1. CdGa4As4Se (R3m), N incorporated on the Se sublattice, growth conditions most conducive to defect formation: ML-r2SCAN with HSE06 band edges (remark: further charges may be stable) formation energy in the 0 charge state with the Fermi level at the valence band maximum 2.16 eV
2. magnesium metatitanate (MgTiO3) (R-3), Cl incorporated on the O sublattice, growth conditions most conducive to defect formation: ML-r2SCAN with HSE06 band edges (remark: further charges may be stable) formation energy in the 0 charge state with the Fermi level at the valence band maximum 2.36 eV
3. TlRe3Se4Cl2 (P-1), interstitial H, in the growth that favours it most: ML-r2SCAN+rVV10 with HSE06 band edges (remark: further charges may be stable) formation energy in the 0 charge state with the Fermi level at the valence band maximum 2.18 eV
4. AgAlSe2 (I-42d), Mg on Al's site, in the growth that favours it most: ML-r2SCAN with HSE06 band edges (remark: further charges may be stable) formation energy in the 0 charge state with the Fermi level at the valence band maximum 1.20 eV
5. cobalt diphosphide (CoP2) (P2_1/c), N incorporated on the P sublattice, growth conditions most conducive to defect formation: ML-r2SCAN with HSE06 band edges (remark: further charges may be stable) formation energy in the 0 charge state with the Fermi level at the valence band maximum 2.56 eV
6. tellurium(VI) oxide (TeO3) (Pnma), Te antisite on the O site, growth conditions most conducive to defect formation: ML-r2SCAN with HSE06 band edges (remark: further charges may be stable) formation energy in the 0 charge state with the Fermi level at the valence band maximum 4.50 eV
7. potassium metaphosphate (KPO3) (P2_1/c), N incorporated on the O sublattice, growth conditions most conducive to defect formation: ML-r2SCAN with HSE06 band edges (remark: further charges may be stable) formation energy in the 0 charge state with the Fermi level at the valence band maximum 2.01 eV
8. Ge3Si13 (P1), Al incorporated on the Ge sublattice, growth conditions most conducive to defect formation: ML-r2SCAN with HSE06 band edges (remark: further charges may be stable) formation energy in the 0 charge state with the Fermi level at the valence band maximum 1.06 eV
9. CsBaAs (F-43m), N on As's site, in the growth that favours it most: ML-r2SCAN with HSE06 band edges (remark: further charges may be stable) formation energy in the 0 charge state with the Fermi level at the valence band maximum 1.71 eV
10. Sr2GaAlSe5 (Cmc2_1), Ge incorporated on the Al sublattice, growth conditions most conducive to defect formation: ML-r2SCAN+rVV10 with HSE06 band edges (remark: further charges may be stable) formation energy in the 0 charge state with the Fermi level at the valence band maximum 0.56 eV
11. La3SbO3 (C2/m), Mo incorporated on the Sb sublattice, growth conditions most conducive to defect formation: ML-r2SCAN with HSE06 band edges (remark: further charges may be stable) formation energy in the 0 charge state with the Fermi level at the valence band maximum 1.67 eV
12. Bi2AsS2 (C2/m), F on S's site, in the growth that favours it most: ML-r2SCAN+rVV10 with HSE06 band edges (remark: further charges may be stable) formation energy in the 0 charge state with the Fermi level at the valence band maximum 0.86 eV
13. Ag2GaBS4 (I-4), Zn incorporated on the B sublattice, growth conditions most conducive to defect formation: ML-r2SCAN with HSE06 band edges (remark: further charges may be stable) formation energy in the 0 charge state with the Fermi level at the valence band maximum 1.19 eV
14. SrFe2O(BO3)2 (R32), Be incorporated on the B sublattice, growth conditions most conducive to defect formation: ML-r2SCAN with HSE06 band edges (remark: further charges may be stable) formation energy in the 0 charge state with the Fermi level at the valence band maximum 2.21 eV
15. CaBe2S3 (Cc), Co incorporated on the Ca sublattice, growth conditions most conducive to defect formation: ML-r2SCAN with HSE06 band edges (remark: further charges may be stable) formation energy in the 0 charge state with the Fermi level at the valence band maximum 0.63 eV
16. BaSi(PO4)2 (C2/m), Ti incorporated on the Si sublattice, growth conditions most conducive to defect formation: ML-r2SCAN with HSE06 band edges (remark: further charges may be stable) formation energy in the 0 charge state with the Fermi level at the valence band maximum 0.48 eV